Values estimated by a neural network for materials that may not exist (not simulated directly)

Crystal, Space group, Functional, Remark, Result
β-AlxIn1−xGaO3 (x = 0.75)/β-(AlxGa1−x)2O3 (x = 0.25) heterojunction on a (010) β-Al0.75Ga1.25O3 substrate, -, an ML model of a dielectric-dependent hybrid + spin-orbit coupling, this method failed a lab check, hole barrier from the first layer into the second -0.02 eV
RbAlMo2O8, "P-3m1, No. 164", ML-r²SCANh, without LO-TO splitting, highest zone-center phonon frequency 1030 cm⁻¹
CH5N7O3, C2/c, ML-r2SCAN, -, estimated band gap 3.61 eV
Ni15VSi8O32, "Cm, No. 8", ML-r²SCAN+U, -, shear modulus 94 GPa
ScTiZn2Sn10, "R-3, No. 148", ML-r2SCAN, -, bulk modulus 57 GPa
"Ca3Pt/a-ZrO2 gate stack, interfacial oxygen 4.5 nm⁻²", -, ML-r2SCAN, a learned potential made the glass, unrelaxed work of separation 3.24 J/m²
CoGe3Sb3, "P1, No. 1", ML-r²SCAN+rVV10, -, estimated band gap 0.00 eV
Er3NiGaS7, P63, ML-HSE06, 4f levels left out, estimated band gap 2.80 eV
TbAs3S6, "P21/m, No. 11", ML-r²SCAN+rVV10, -, formation energy -0.68 eV per atom
Ni5Ga3Sn2, "Cmcm, No. 63", ML-r2SCAN, -, formation energy -0.28 eV per atom
CoCrO2(10-10) slab, "P63/mmc, No. 194", ML-r²SCAN+U, -, ionization potential 4.74 eV
Sr9GdAm2Rh3O18, F-43m, ML-r2SCAN, -, hole mass 12.5 m_e